Estimated by a model fitted to DFT

Calculations on trigonal Ta2C(01-11) deposited on tetragonal Y2BiO2(101) with estimated r2SCAN+rVV10 yield a work of separation of 1.62 J/m2.

Calculations on Fm-3m TbTe(100) on Pnnm FeAs2(101) with estimated r2SCAN+rVV10 (remark: this method failed a lab check: work of separation) yield a work of separation of 1.63 J/m2.

With estimated r2SCAN+rVV10, we obtain for orthorhombic W2C(010) deposited on trigonal AgScSe2(10-12) (remark: this method failed a lab check: work of separation) a work of separation of 2.27 J/m2.

With estimated r2SCAN+rVV10, we obtain for trigonal BaMg2Bi2(10-11) deposited on cubic ZnSe(110) a work of separation of 0.48 J/m2.

With estimated r2SCAN+rVV10, we obtain for cubic TmMg(100) deposited on tetragonal Hf2Si(211) a work of separation of 2.69 J/m2.

Calculations on the Al(111)/niobium monoxide-structured NbO(110) interface with estimated r2SCAN+rVV10 (remark: this method has passed no lab check, and failed one on pairs that react) yield a work of separation of 2.93 J/m2.

With estimated r2SCAN+rVV10, we obtain for Pm-3m NiAl(110) on Cmc21 BaMgF4(010) (remark: this method failed a lab check: work of separation) a work of separation of 0.67 J/m2.

Calculations on hexagonal YB2(11-20) deposited on tetragonal TiAlN2(110) [rock salt (100)] with estimated r2SCAN+rVV10 yield a work of separation of 2.04 J/m2.

Calculations on cubic PtSn2(110) deposited on hexagonal La(0001) with estimated r2SCAN+rVV10 yield a work of separation of 2.47 J/m2.

Calculations on tetragonal YSi2(001) deposited on orthorhombic Sb2S3(100) with estimated r2SCAN+rVV10 (remark: this method failed a lab check: work of separation) yield a work of separation of 0.45 J/m2.

With estimated r2SCAN+rVV10, we obtain for Pm-3m Cu3Au(111) on Fm-3m Rh2P(111) a work of separation of 2.49 J/m2.

With estimated r2SCAN+rVV10, we obtain for tetragonal Hf5Te4(110) deposited on rhombohedral InF3(01-12) (remark: this method failed a lab check: work of separation) a work of separation of 1.08 J/m2.

With estimated r2SCAN+rVV10, we obtain for Fm-3m YSe(100) on P4/nmm LaOBr(001) (remark: this method failed a lab check: work of separation) a work of separation of 0.76 J/m2.

With estimated r2SCAN+rVV10, we obtain for HfO2(010) (Pbca) deposited on rhombohedral B(01-12) a work of separation of 3.64 J/m2.

Calculations on rhombohedral AlF3(0001) deposited on orthorhombic ScAlN2(010) [wurtzite (10-10)] with estimated r2SCAN+rVV10 yield a work of separation of 1.95 J/m2.

Calculations on cubic RbCl(100) deposited on monoclinic Sc2Si2O7(010) with estimated r2SCAN+rVV10 yield a work of separation of 0.8 J/m2.

Calculations on hexagonal WC(10-10) deposited on orthorhombic YGe(111) with estimated r2SCAN+rVV10 yield a work of separation of 2.9 J/m2.

Calculations on Pm-3n V3Ge(100) on Cmcm TiSi2(010) with estimated r2SCAN+rVV10 yield a work of separation of 3.7 J/m2.

Calculations on the Co(0001)/B-terminated aluminium diboride-structured MgB2(10−14) interface with estimated r2SCAN+rVV10 (remark: this method has passed no lab check, and failed one on pairs that react) yield a work of separation of 2.96 J/m2.

Calculations on the Ir(001)/anti-rutile-structured Ti2N(111) interface with estimated r2SCAN+rVV10 (remark: this method has passed no lab check, and failed one on pairs that react) yield a work of separation of 4.72 J/m2.

Calculations on orthorhombic CaCl2(110) deposited on tetragonal Cu2HgSiTe4(001) with estimated r2SCAN+rVV10 yield a work of separation of 0.32 J/m2.

Calculations on tetragonal CoPt(100) deposited on orthorhombic Pd3Te2(010) with estimated r2SCAN+rVV10 yield a work of separation of 3.19 J/m2.

Calculations on monoclinic Nb6C5(110) deposited on hexagonal Nb3S4(11-20) with estimated r2SCAN+rVV10 yield a work of separation of 2.01 J/m2.

With estimated r2SCAN+rVV10, we obtain for hexagonal Zr(10-11) deposited on hexagonal Mg(10-10) a work of separation of 2.23 J/m2.